Cs4SiTe4 in P-43m by ML-r2SCAN => static dielectric constant 6.8
melt-quenched amorphous bismuth silicon oxide (Bi₀.₉₁Si₀.₀₉O₁.₅₄₅) by ML-r²SCAN+rVV10 (remark: a learned potential made the glass) => Young's modulus 43.6 GPa
largely disordered HfPb/a-HfO₂ gate stack by ML-r2SCAN (remark: a learned potential made the glass) => unrelaxed work of separation 2.13 J/m²
melt-quenched amorphous Si-As-Te (30 at.% As and 14 at.% Te, balance Si) by ML-r²SCAN+rVV10 (remark: a learned potential made the glass) => formation energy 0.08 eV/atom
TiRuIr₆(100) in Fm3̄m, cubic by ML-r2SCAN => work function 5.00 eV
ordered Sc₀.₂₅Al₀.₇₅N in Cm, monoclinic, nitrogen monovacancy by ML-r²SCAN with HSE06 band edges (remark: further charges may be stable) => transition level above valence band (0/-1) 4.29 eV
Ba₃Sb₂O in Pbam, orthorhombic, oxygen monovacancy, growth conditions most conducive to defect formation by ML-r²SCAN+rVV10 with HSE06 band edges (remark: further charges may be stable) => formation energy with Fermi level in mid gap 0.68 eV
VP on H-terminated diamond(001) by ML-r2SCAN => interface energy 2.22 J/m²
AgAlO2 in R-3m, Si on Al's site by ML-r²SCAN with HSE06 band edges (remark: further charges may be stable) => transition level above valence band (0/-1) 3.08 eV
CaHf₄(AsO₄)₆ in R3̄, rhombohedral, evaluated at temperature T = 300 K by ML-r2SCAN => isotopically pure lattice thermal conductivity 1.05 W/(m K)
P63/mmc Ru(10-10) on P-3m1 Mg3Sb2(01-11), fit 4 by ML-r²SCAN+rVV10 (remark: this method failed a lab check) => work of separation 2.50 J/m²
HfPd in P6₃/mmc, hexagonal by ML-r2SCAN => estimated band gap 0.00 eV